A fitted model's guesses (not calculations).

Si₀.₇₇Sr₀.₁₃Sc₀.₁O₁.₁₁N₀.₄₇ glass; an ML model of a learned potential; mass per unit volume 2.95 g/cm³
CuZn(110)–LiCl(110) (rock salt type) interface; ML-r²SCAN+rVV10 (remark: this method failed a lab check); work of separation W_sep 0.42 J/m^2